Every entry in this file is a machine-learned estimate of what the listed functional would return, not a calculated or measured result. Some random noise has been added.

The impurity-modified work of separation obtained with ML-r2SCAN+rVV10 for a layer of Ca(111) on a substrate of B-ended W2B(001) (CuAl2 structure) with 11.4 atoms/nm² of O sandwiched between them (remark: this method has passed no lab check, and failed one on pairs that react) is 0.48 J/m².
ML-HSE06 | La2O3 with an interstitial Sc atom sitting right next to a single H atom replacing O | pair binding strength (energy by which the neutral pair lies below its separate neutral constituents) | 2.9 eV
Evaluating the film-substrate work of separation (including relaxation, with the impurity remaining on the surface where it is more stable) for Zn(0001) on scheelite-type SrMoO4(001) with H at a dose of 1.1e15 cm^-2 between them (remark: not checked against measurements) with ML-r2SCAN gives 0.1 J/m².
Question: For Sb occupying one O site and F on the O sublattice on neighbouring sites in CeO2 (Fm-3m), what is the neutral complex binding energy in ML-HSE06? Answer: 1.37 eV.
If ML-HSE06 is used for the Ga-on-Si substitution and an extra Zn atom between lattice sites side by side in SiGe, ordered as zinc blende (the real alloy is random), the resulting neutral-pair binding energy (positive when the pair is more stable than its separate neutral parts) is 1.6 eV.
In this work, the overall cluster binding energy (all species neutral, positive when more stable than the fully separated parts) for the CN2V cluster in Ge at the ML-HSE06 level is about 3.5 eV.
Going by ML-HSE06, the neutral-pair binding energy for CaF2 with Ga on the Ca sublattice sitting right next to one Ti atom in an interstitial position should be 1.6 eV.
At the ML-r2SCAN+rVV10 level, the interfacial work of separation (both surfaces relaxed, impurity retained by the one that binds it more strongly) for the CuAu(101)-on-Hf-ended aluminium diboride-type HfB2(0001) interface carrying F at an areal density of 7.8 nm^-2 (remark: this method has passed no lab check, and failed one on pairs that react) is 1.3 J/m².
The ML-HSE06 functional places the association energy (energy released on pairing, with all species neutral) for the Na_i defect as a nearest neighbour of the P_O substitutional defect in LaAlO3 (R-3c) at 3.19 eV.
The binding energy (energy released when two neutral defects form a neutral pair) that ML-HSE06 assigns to the nearest-neighbour configuration of one Al atom in an interstitial position and Ni on the Ga sublattice in zinc-blende GaP is 2.7 eV.
Evaluating the pair binding energy for the nearest-neighbour pair of the Mn-on-Si substitution and a single Ba atom replacing Si in SiGe, ordered as zinc blende (the real alloy is random) (remark: all defects neutral) with ML-HSE06 gives 1.1 eV.
The table lists the ML-HSE06 pairwise binding energy for Ca substituting for Zr in the first coordination shell of an extra Fe atom between lattice sites in ZrO2 (remark: all defects neutral) as 5.39 eV.
For one Mn atom in an interstitial position at the interface of ZrGe on Ge(110) (remark: an idealized interface), ML-r2SCAN gives the segregation energy per atom (most stable interface position minus a position inside the semiconductor) as -3.02 eV.
For substitutional Al on the Si site at the plane of contact between Mo2C and Si(110) (remark: an idealized interface), the interfacial dopant segregation energy at the ML-r2SCAN level of theory is -0.97 eV.
Entry for Si (Fd-3m) containing the Al interstitial attached to a cluster of three C substituted next to a vacancy: ML-HSE06 trap binding energy (last interstitial only, all species neutral, positive if trapped) = 6.02 eV.
For the segregation energy (energy change on moving the dopant from inside the semiconductor to its most stable interface site) of an extra vanadium atom between lattice sites at the interface that Si(110) forms with ScNi2Ga (relaxed from COD 1523490) (remark: an idealized interface), ML-r2SCAN yields about -2.2 eV.
For reference, the ML-HSE06 defect binding energy (pair and separate parts all uncharged, positive means bound) for an added Pd atom on top of the layer paired with a single Al atom replacing W at nearest-neighbour distance in monolayer WSe2 is about 2.2 eV.
